Machine-learning estimates, not calculations

At the estimated HSE06 level, a single N interstitial directly beside the Sc-on-Hf substitution in monoclinic HfO2 in P21/c shows a binding energy (attraction positive) for Sc_Hf(-1) + N_i(-1) → Sc_Hf–N_i(-2) of -0.09 eV. According to ML-predicted HSE06, tungsten substituting for tin beside substitutional gallium on the tin sublattice in alpha-SnO has an association energy for Ga_Sn(-1) + W_Sn(+2) → Ga_Sn–W_Sn(+1) of 0.54 eV. At the ML-estimated r2SCAN level, Pt_Rh + V_Rh complex in Rh (fcc) shows a migration barrier of 1.9 eV. According to ML-HSE06, interstitial H paired with an extra, interstitial Ni atom in zinc-blende InP in F-43m has a pair binding energy for a Fermi level at mid-gap of 0.34 eV. At the ML-estimated HSE06 level, the nearest-neighbour pair of the Si-on-Hf substitution and the F_i defect in Hf0.5Zr0.5O2 in hafnia's polar orthorhombic form, with Hf and Zr in alternate (001) planes (remark: shallow levels aren't counted) shows a transition level above valence band (+1/0) of 0.86 eV. At the ML-HSE06 level, a complex of N on the O sublattice and substitutional Re on the Si site at nearest-neighbour separation in sinoite (Si2N2O) shows a binding energy of the pair in charge state +1 of 1.79 eV. According to surrogate HSE06, Ti on Zr's site next to Ti on Zr's site in monoclinic ZrO2 has a complex binding energy, Ti_Zr(0) + Ti_Zr(0) → Ti_Zr–Ti_Zr(0) of 0.11 eV. At the estimated r2SCAN level, vacancy-assisted Ag on Ta sites (with V_Ta) in rock-salt TaC shows a migration barrier of 4.36 eV.